Learned estimates of DFT results:

[ML-r²SCAN] BaAl2Gd2O7 in R32: vibrational free energy (1000 K) = -239 meV/atom